Rough figures, taken from calculations and perturbed at random.

Note that the approximate HSE06 binding energy (positive if they attract) (between neutral defects) for the (W(Hf) + Y(Hf)) complex in monoclinic HfZrO4 (No. 7, an ordered alloy) is 3.34 eV.
With approximate HSE06, the migration barrier (within the (0 0 1) plane) for carbon hopping between interstitial positions in hexagonal AlN (No. 186, wurtzite, charge state +2) is about 1.55 eV.
For β-Al0.25Ga1.75O3/β-AlGaO3 on β-AlGaO3(001), the electron barrier from the first layer into the second expected from approximate dielectric-dependent hybrid + spin-orbit coupling is about 0.80 eV.
With the approximate r²SCAN (VASP, relaxed) functional, the segregation energy from the bulk for the As-for-Si substitution at plane 4, site 1 (4-fold coordinated by Si) in a-Zr0.50Si0.50-on-Si contact sample 1 works out to about -0.68 eV.
When the (C(N) + H(i)) complex in h-BN (remark: C_N–H_i(-2) is lower with its parts further apart) is treated with approximate r²SCAN, the metastable transition level above valence band (-1/-2) is about 3.87 eV.
This section concerns I41/a NbO2(101) on P4/nmm Ba2OTe(001), whose valence offset (film less substrate) in approximate r²SCAN+rVV10 with HSE06 band edges is 0.91 eV.
The value we adopt for the approximate r²SCAN transition level above valence band (-2/-3) of the Vac(B) defect in c-BN (remark: v_B(-3) may not be converged) is 3.23 eV.
For the KNb0.5Ta0.5O3–Sr0.5Ba0.5HfO3 heterointerface (substrate: PbSnO3(001)), approximate dielectric-dependent hybrid + spin-orbit coupling gives the hole barrier from the first layer into the second as about 0.7 eV.
